Rough figures, taken from calculations and perturbed at random

Within approximate HSE06, the P_Ge-V_Si pair in SiGe, ordered as zinc blende (the real alloy is random) is found to have a transition level above valence band (+1/0) of 0.02 eV. Within approximate HSE06, a missing O atom in HfZrO4 [Pc] (an ordered alloy) is found to have a location of ε(+1/0) above the valence band edge of 4.14 eV. A vacancy on the Ga sublattice with the Hf-on-In substitution as its nearest neighbour in crystalline InGaZnO4, with Ga and Zn ordered in rows was studied in approximate HSE06 (remark: Hf_In–v_Ga(+2) can rearrange into a lower defect; the host may rearrange around Hf_In–v_Ga(+2); the host may rearrange around Hf_In–v_Ga(+1); Hf_In–v_Ga can rearrange into a lower defect), where its thermodynamic +2/+1 level above the valence band equals 0.3 eV. The Ba_Hf-W_Hf pair in monoclinic HfO2 was studied in approximate HSE06 (remark: the host may rearrange around Ba_Hf–W_Hf(+2); the host may rearrange around Ba_Hf–W_Hf(+3)), where its transition level above valence band (+3/+2) equals 0.26 eV. Within approximate HSE06, Al on the Si site next to a vacant Si site in 3C-SiC [F-43m] (remark: Al_Si–v_Si(+1) can rearrange into a lower defect; Al_Si–v_Si(0) can rearrange into a lower defect; Al_Si–v_Si can rearrange into a lower defect) is found to have a transition level above valence band (+1/0) of 0.13 eV. Within approximate HSE06, a nearest-neighbor pair of a H interstitial and substitutional Ag on the Zn sublattice in zinc-blende ZnS is found to have a thermodynamic charge transition level (+1/0) from the valence band of -0.02 eV. An extra F atom between lattice sites directly beside the Sc_Zr substitutional defect in monoclinic ZrO2 [P21/c] was studied in approximate HSE06 (remark: Sc_Zr–F_i(0) can rearrange into a lower defect; the host may rearrange around Sc_Zr–F_i(0); Sc_Zr–F_i can rearrange into a lower defect), where its ε(0/-2) above the valence band maximum equals 1.72 eV. Within approximate HSE06, the P_Si substitutional defect adjacent to P occupying one Si site in orthorhombic Si2N2O (remark: some electrons of P_Si–P_Si(-4) may be the host's own; P_Si–P_Si(-4) may not be converged) is found to have a thermodynamic -2/-4 level above the valence band of 6.57 eV. Within approximate HSE06, Hf occupying one Y site next to one Ge atom in place of a host Y atom in bixbyite Y2O3 is found to have a transition level above valence band (-1/-2) of 5.32 eV. Within approximate HSE06, a nearest-neighbor pair of Sn in place of one Si atom and substitutional S on the O sublattice in α-quartz SiO2 (remark: S_O–Sn_Si(+3) may not be converged) is found to have an energy of the +3/+1 transition above the valence band top of 0.89 eV. The F_O-Mg_Al complex in theta-Al2O3 [C2/m] was studied in approximate HSE06, where its transition level for 0/-2 relative to the VBM equals 5.99 eV. A complex of Na at a Ca site and Na replacing a Ca atom in CaF2 [Fm-3m] was studied in approximate HSE06, where its location of ε(0/-1) above the valence band edge equals 0.97 eV.